Rough figures, taken from calculations and perturbed at random.

Turning to orthorhombic Cu3Sn (021) deposited on rhombohedral Bi2Te2S (0001) (remark: this method failed a lab check: work of separation), the approximate r2SCAN+rVV10 work of separation amounts to 0.48 J/m².
According to approximate HSE, the transition level above valence band (0/-1) for Si on Hf's site in monoclinic HfO2 (P21/c) equals about 4.4 eV.
At the approximate HSE level, the migration barrier (in all three dimensions) for N migration by the vacancy mechanism in Si (Fd-3m, diamond-cubic, on Si's site, paired with a vacancy of Si, charge 0, unpaired electrons: 1) (remark: The program warned of excitonic_instability at the lowest form or on the highest hop, so an electronic state may not be the lowest) is 3.2 eV.
The short answer is that the approximate HSE segregation energy (from the interior of GaN) for Al0.25Ga0.75N on GaN(0001) with Cl incorporated interstitially at the interface (2.85×10¹⁴ atoms/cm²) (remark: a nearly equal site gives another shift) is 0.0 eV.
